compound, functional, remark, valence band offset ΔEv (positive if lower in the substrate) [eV]
"cubic silicon(111) on cubic silicon(111), lattice match 2", ML-r²SCAN+rVV10 with HSE06 band edges, -, 0.04
monoclinic strontium pyroborate (001) on orthorhombic sodium tetrafluoroaluminate (010), ML-r²SCAN+rVV10 with HSE06 band edges, -, 3.41
"cubic indium phosphide (110) on rhombohedral RbLaO₂(101̄4), lattice match 2", ML-r²SCAN+rVV10 with HSE06 band edges, -, 1.03
orthorhombic barium zinc fluoride (010) on tetragonal hafnium oxide (101), ML-r²SCAN+rVV10 with HSE06 band edges, -, -1.77
cubic lithium zinc phosphide (110) on monoclinic barium dititanate (001), ML-r²SCAN+rVV10 with HSE06 band edges, -, 2.92
cubic tin telluride (100) on trigonal tin diselenide (0001), ML-r²SCAN+rVV10 with HSE06 band edges, -, 1.33
rhombohedral RbErS₂(101̄1) on monoclinic tricalcium tungstate (101̄), ML-r²SCAN+rVV10 with HSE06 band edges, 4f levels left out, 1.77
I-42d ZnGeAs2(100) on P21/c XeF4(100), ML-r²SCAN+rVV10 with HSE06 band edges, -, 2.36
"orthorhombic tantalum(V) nitride (110) on hexagonal zinc oxide (0001)B, lattice match 2", ML-r²SCAN+rVV10 with HSE06 band edges, -, 1.06
I41/amd Mg2NF(001) on Ia-3 Lu2O3(110), ML-r²SCAN+rVV10 with HSE06 band edges, -, 1.61
rhombohedral NaInSe₂(112̄0) on cubic radium fluoride (111), ML-r²SCAN+rVV10 with HSE06 band edges, -, 3.81
trigonal magnesium bromide (0001) on tetragonal PZT 50/50 (110) [perovskite (100)], ML-r²SCAN+rVV10 with HSE06 band edges, -, -2.34